SrNdAlO4 [I4mm], (100) surface by an ML model of the study of adsorption in HSE06 (starting from r2SCAN's structures) → adsorption energy of F by HSE06 0.16 eV
TiVGeC [P-3m1], (10-10) surface by ML-DFT-PBEsol → work function 4.08 eV